# Neural-network predictions (not simulated directly)

With ML-r2SCAN, we obtain for Li$_3$Ga$_4$N$_4$ (P2$_1$) an IR intensity summed over all modes of 8308 km/mol.
Calculations on Ba3WO5Br2 (Cmcm) with ML-r2SCAN yield an IR intensity summed over all modes of 5599 km/mol.